Machine-learning estimates, not calculations

θ-aluminum oxide (C2/m), Ru diffusing interstitially, q = 0 | ML-DFT (r2SCAN) | migration barrier: 0.66 eV
zircon-type ZrSiO4 (I4_1/amd), Hf diffusing interstitially, q = +2 | estimated DFT (r2SCAN) | migration barrier: 0.51 eV
wurtzite zinc(II) oxide, Ge–Sn defect pair (Ge(Zn)–Sn(Zn)) | ML-hybrid DFT (HSE06) | association energy (energy released on pairing) for (Ge(Zn)–Sn(Zn))^+2 formed from Ge(Zn)^+1 + Sn(Zn)^+1: 0.19 eV
HfSiO4 (I41/amd), P on Si's site next to Sn on Si's site | ML-hybrid DFT (HSE06) | association energy (energy released on pairing) for p-type limit, EF = Ev: -0.16 eV
bulk 2H-tungsten disulphide (P6_3/mmc), As diffusing interstitially, q = -1 | ML-estimated hybrid DFT (HSE06) | migration barrier: 1.02 eV
h-boron nitride (P6_3/mmc), Cl–H defect pair (Cl(N)–H(i)) | estimated hybrid DFT (HSE06) (remark: shallow levels aren't counted) | ε(+3/+1) − Ev: 0.27 eV
bixbyite In2O3 (Ia-3), As on O's site next to Hf on In's site | surrogate hybrid DFT (HSE06) | association energy (energy released on pairing) for neutral pair from neutral constituents: 1.08 eV
zinc blende indium(III) phosphide, Ga–Co defect pair (Ga(P)–Co(i)) | ML-predicted hybrid DFT (HSE06) (remark: shallow levels aren't counted) | ε(+2/+1) − Ev: 0.15 eV
carbon (C) (Fd-3m), Se–Cu defect pair (Se(C)–Cu(i)) | ML-estimated hybrid DFT (HSE06) | association energy (energy released on pairing) for (Se(C)–Cu(i))^0 formed from Se(C)^0 + Cu(i)^0: 1.88 eV
α-quartz silicon dioxide (P3_221), S–Zn defect pair (S(O)–Zn(Si)) | estimated hybrid DFT (HSE06) (remark: shallow levels aren't counted) | ε(+3/+2) − Ev: 0.56 eV
rhombohedral perovskite LAO, Lu–Sr defect pair (Lu(Al)–Sr(La)) | ML-predicted hybrid DFT (HSE06) | association energy (energy released on pairing) for neutral pair from neutral constituents: 0.35 eV
garnet Y3Al5O12 (Ia-3d), S diffusing interstitially, q = 0 | estimated DFT (r2SCAN) | migration barrier: 0.84 eV